Task: estimate the ML-r²SCAN+rVV10 result for SiO2-HfO2 glass (35 mol% HfO2, balance SiO2) (remark: a learned potential made the glass).
Answer: mass density (ρ) 4.40 g/cm3

Task: estimate the ML-DFT (r2SCAN) result for the (110) RhCo7 surface in No. 225.
Answer: workfunction 4.49 eV

Task: estimate the ML model of a learned potential result for Si25Te75 glass.
Answer: mass density (ρ) 4.58 g/cm3

Task: estimate the ML-DFT (r2SCAN) result for Ga4In2Ca3 in No. 12.
Answer: ΔHf -0.53 eV/atom

Task: estimate the ML-DFT (r2SCAN) result for MgSi2B12 in No. 62.
Answer: ε∞ 8.6

Task: estimate the ML-r²SCAN+rVV10 result for SnScFrSe3 in No. 63.
Answer: ΔHf -1.38 eV/atom

Task: estimate the ML-DFT (r2SCAN) result for ZnGa2GeAsP3 in Cm.
Answer: predicted VBM–CBM gap 1.35 eV

Task: estimate the ML-DFT (r2SCAN) result for Lu3Se4O12F in No. 173.
Answer: predicted VBM–CBM gap 4.93 eV

Q: What does ML-r²SCAN+U give for Fe4TiMgTeO11 in No. 160?
A: The ΔHf is -1.94 eV/atom.

Q: What does ML-r²SCAN+rVV10 with HSE06 band edges give for Nb (110) on BN (110) (zinc blende type)?
A: The n-type barrier height is 3.22 eV.

Task: estimate the ML-DFT (r2SCAN) result for KLi2AgO2 in Pnnm.
Answer: me* 1.00 m₀

Task: estimate the ML-r²SCAN with HSE06 band edges result for the La2Sn5–c-BN (110) interface (remark: this method failed a lab check).
Answer: n-type barrier height 2.16 eV

Q: What does ML-r²SCAN+U give for LaCo3B4O12 in No. 155 (remark: without LO-TO splitting)?
A: The highest Γ-point phonon frequency is 1355 cm-1.

Q: What does ML-DFT (r2SCAN) give for the Co–AlP (110) interface?
A: The areal energy density of the interface is 1.75 J m-2.

Task: estimate the ML-r²SCAN with HSE06 band edges result for WN on SiGe(001) (remark: this method failed a lab check).
Answer: n-type barrier height 0.61 eV

Q: What does ML-RPBE give for the (10-12) SnAgPr surface in No. 186?
A: The RPBE-calculated carbon adsorption energy ΔE_C* is 2.92 eV.